Estimates, from a fitted model

Columns: ML-estimated fundamental gap [electron volts]; ML-estimated room-temperature thermal conductivity [W/(m K)]; ML-estimated shear modulus [GPa]
Cu2.05Fe0.0784Mn0.9016Sn0.99Se4: 1.24, 2.10, 20.1
Gd3Ti2Se8Cl: 0.66, 0.79, 28.8
Tm0.096Sc0.3912In0.5868Y0.926O3: 4.62, 4.12, 70
RbZn2InS4: 3.09, 1.69, 18.8
CsPr9Ge7Se24I6: 1.75, 0.52, 15.7
H0.4Br0.6: 3.70, 1.32, 3.69
CuH6Cl2O3: 3.24, 2.27, 11.8
BaCu2Se1.9Te0.1: 1.62, 0.59, 22.3